Pd(111)/single-layer GaTe contact by ML-r²SCAN+rVV10 with HSE06 band edges (remark: this method failed a lab check) => n-type barrier height 1.0 eV
α-BiTaO$_{4}$, strontium replacing tantalum ($\mathrm{Sr_{Ta}}$) by ML-r²SCAN with HSE06 band edges (remark: further charges may be stable) => (+1/0) defect level above the top of the valence band 0.7 eV
amorphous Al97Co3 oxide by ML-r²SCAN with HSE06's shift (remark: a learned potential made the glass; this method failed a lab check) => predicted optical band gap (Tauc) 4.9 eV
Zr3Cu2Ir2P4 (P-3m1) by ML-r2SCAN => modulus of rigidity 67 GPa
La3MnSe5 (Pnma) by ML-r²SCAN+D4 => modulus of rigidity 28 GPa
TaC(100)/single-layer BiOCl contact by ML-r²SCAN+rVV10 with HSE06 band edges (remark: this method failed a lab check) => n-type barrier height -0.5 eV
MgAu on H-terminated diamond(110) by ML-r2SCAN => interface energy E$_{int}$ 0.0 J m-2
AuIn$_{2}$Rh$_{6}$ (P2/m, #10) by ML-r2SCAN => ħω_p 3.7 eV
Ba$_{6}$Sr$_{3}$Ge$_{3}$Cu$_{6}$Sn$_{6}$Sb$_{2}$S$_{32}$ (R3, #146), temperature: 300 by ML-r2SCAN => direction-averaged phonon thermal conductivity of the isotopically pure crystal at 300 K from the Boltzmann transport equation with r2SCAN 0.4 W/m·K
amorphous Te-Sb-Se (33 at.% Sb and 20 at.% Se, balance Te) by ML-r²SCAN+rVV10 (remark: a learned potential made the glass) => energy of formation 0.0 eV atom⁻¹
Ni$_{5}$Pt$_{6}$Sb (Immm, #71) by ML-r2SCAN => ħω_p 4.2 eV
I$_{3}$N$_{5}$ (Imm2, #44), (100) surface plane by ML-r2SCAN => E$_{vac}$ − E$_{VBM}$ 6.1 eV
Ca$_{3}$Si$_{8}$Ga (R3m, #160) by ML-r2SCAN => ħω_p 3.3 eV
Rb2TeSe2 (Cmc21) by ML-r²SCAN+rVV10 => modulus of rigidity 11 GPa
Sc$_{6}$Zn$_{3}$Al (P2$_{1}$/m, #11) by ML-r2SCAN => modulus of rigidity 39 GPa
Y3Au2 on AlGaSb2(110) by ML-r²SCAN with HSE06 band edges (remark: this method failed a lab check) => n-type barrier height 0.3 eV
NdThB2CN3 (R32) by ML-r2SCAN => effective mass (holes) 0.9 m₀
AuAl$_{2}$(111)/single-layer GaS contact by ML-r²SCAN+rVV10 with HSE06 band edges (remark: this method failed a lab check) => n-type barrier height 0.6 eV
Sr14Ca21La5Zn25 (R3) by ML-r2SCAN => E$_{form}$ -0.2 eV atom⁻¹
Ba5Mn2Mo4O10F23 (P-1) by ML-r2SCAN => effective mass (holes) 30 m₀
junction between Zn$_{0.25}$Mg$_{0.75}$S and Al$_{0.5625}$Ga$_{0.4375}$As on a (110) GaAs substrate by ML-HSE06 with spin–orbit coupling (remark: this method failed a lab check) => conduction band lineup (Al$_{0.5625}$Ga$_{0.4375}$As measured from Zn$_{0.25}$Mg$_{0.75}$S) 0.1 eV
SnTa$_{2}$O$_{6}$ (C2/m, #12), (10$\bar{1}$) surface plane by ML-r²SCAN+U => γ$_{surf}$ 0.5 J m-2
RaLaFe2O5 (Pmma), at 300 K by ML-r2SCAN => lattice thermal conductivity κ$_{l}$ in the absence of isotopic disorder 3.1 W/m·K
LaCuHf$_{2}$N$_{4}$ (Cmcm, #63), arsenic replacing copper ($\mathrm{As_{Cu}}$) by ML-HSE06 (remark: further charges may be stable) => (+1/0) defect level above the top of the valence band 1.0 eV
Ba3Ru2P4 (P-1) by ML-r2SCAN => predicted E$_{gap}$ 0.0 eV
Ba$_{3}$Sn$_{6}$Bi$_{9}$PtW$_{46}$ (P4/nmm, #129) by ML-PBEsol => modulus of rigidity 51 GPa
MgBeSbN$_{3}$ (Cc, #9) by ML-HSE06 => E$_{form}$ -0.4 eV atom⁻¹
a-HfO$_{2}$ covered by crystalline Ir$_{3}$Ni by ML-r2SCAN (remark: a learned potential made the glass; this method failed a lab check) => gate electrode EWF 4.9 eV
YIr2Ge2 (I4/mmm), (001) surface by ML-r2SCAN => work function 2.9 eV
Y$_{2}$IrIn$_{8}$ (P$\bar{6}$m2, #187) by ML-r2SCAN => modulus of rigidity 31 GPa
Cs$_{2}$BaBi$_{3}$O$_{9}$ (P$\bar{3}$m1, #164) by ML-r²SCAN+rVV10, from the Fermi surface => mean intraband plasma frequency 3.0 eV
Si$_{8}$H$_{12}$O$_{4}$Mo (P2$_{1}$, #4) by ML-r²SCAN+rVV10 => effective mass (holes) 7 m₀